Compound; Space group; Functional; Elastic shear modulus [GPa]
AuMoTe2; P3221; ML-r²SCAN+rVV10; 24.7
AgGdRh2 intermetallic; P4/mmm; ML-PBEsol; 52